Output of a DFT surrogate for known or invented materials:

amorphous Hf72Lu13Al8Zr7 oxide; ML-r²SCAN with HSE06's shift (remark: a learned potential made the glass; this method failed a lab check); predicted Tauc gap energy E_T: 5.46 eV
Pm-3m CuAu3(111) on I-42d SiO2(001); ML-r²SCAN+rVV10 with HSE06 band edges (remark: this method failed a lab check); n-type Schottky barrier: 3.90 eV
Zr2Sr13 in P-1; ML-r2SCAN; formation enthalpy: 0.10 eV/atom
(0001)-oriented hexagonal Mg-Sn compound Mg9Sn5 surface in P63/m, no. 176; ML-PBEsol; γ_surf: 0.62 J m⁻²
(110)-oriented cubic Er-Zn compound ErZn surface in Pm-3m, no. 221; ML-PBEsol; WF: 3.71 eV
InxAl1−xP (x = 0.875)/In0.625Al0.125Ga0.25As0.6875Sb0.3125 heterojunction, coherently strained to (001)-oriented InP; ML-HSE06+SOC (remark: this method failed a lab check); conduction band lineup (In0.625Al0.125Ga0.25As0.6875Sb0.3125 measured from In0.875Al0.125P): -0.27 eV
Mn4Fe7Si2B in Fm-3m; ML-PBEsol; shear modulus G: 138 GPa
trigonal gadolinium zirconium nitride Gd2ZrN3 in P-3m1, no. 164; ML-r²SCAN, from the Fermi surface; mean free-carrier plasma frequency ω_pl: 4.20 eV
monoclinic MoO2(100)/NbGe2(0001) interface, fit 3; ML-r²SCAN+rVV10 (remark: this method failed a lab check); ideal work of separation: 1.81 J m⁻²
In0.375Ga0.625As0.5Sb0.5/Hg0.1875Mg0.8125S0.4375Te0.5625 on InP(110); ML-HSE06+SOC (remark: this method failed a lab check); valence band lineup (In0.375Ga0.625As0.5Sb0.5 measured from Hg0.1875Mg0.8125S0.4375Te0.5625): 1.19 eV
CsRh2Ga2 in I4/mmm, (001) surface; ML-r2SCAN; γ_surf: 0.20 J m⁻²
amorphous Sb22Ge16As11Te46Se5; ML-HSE06 (remark: a learned potential made the glass); predicted band gap E_g excluding band-tail states: 1.29 eV